Estimates from a network trained on simulations:

trigonal Ge2Sb2Te5(0001) on a SiC(111)B [F-43m] substrate; ML-r2SCAN+rVV10 with HSE06 band edges; conduction offset (film less substrate) -0.59 eV
orthorhombic Ag2SO4(001) on a cubic GaP(111)A substrate, coincidence cell 3; ML-r2SCAN+rVV10 with HSE06 band edges; conduction offset (film less substrate) -0.69 eV
tetragonal LaCuOSe(102) on a tetragonal ZnSnAs2(110) substrate; ML-r2SCAN+rVV10 with HSE06 band edges; conduction offset (film less substrate) 1.64 eV
P21/c Bi2O3(010) on R-3m Bi2Te3(0001), fit 2; ML-r2SCAN+rVV10 with HSE06 band edges; conduction offset (film less substrate) 2.37 eV
P21/c As2S3(010) on Fm-3m BaF2(111), fit 2; ML-r2SCAN+rVV10 with HSE06 band edges; conduction offset (film less substrate) -3.22 eV
hexagonal BN(0001) on a rhombohedral Al2O3(01-12) substrate; ML-r2SCAN+rVV10 with HSE06 band edges; conduction offset (film less substrate) -1.67 eV
P42/mnm MgF2(100) on F-43m ScPtSb(110); ML-r2SCAN+rVV10 with HSE06 band edges; conduction offset (film less substrate) 1.52 eV
orthorhombic Ag3AsS4(010) on an orthorhombic Sc2Se3(001) substrate; ML-r2SCAN+rVV10 with HSE06 band edges; conduction offset (film less substrate) -0.25 eV
R3m BaTiO3(11-20) on Fddd SrN6(001); ML-r2SCAN+rVV10 with HSE06 band edges; conduction offset (film less substrate) -1.33 eV
I4/mmm Rb2HgO2(001) on F-43m TiPtSn(110); ML-r2SCAN+rVV10 with HSE06 band edges; conduction offset (film less substrate) 0.47 eV
tetragonal La2O2Te(101) on a tetragonal CdZnTe2(100) [zincblende (110)] substrate; ML-r2SCAN+rVV10 with HSE06 band edges; conduction offset (film less substrate) 1.67 eV
tetragonal GeO2(110) on an orthorhombic CaCl2(110) substrate, coincidence cell 2; ML-r2SCAN+rVV10 with HSE06 band edges; conduction offset (film less substrate) -3.55 eV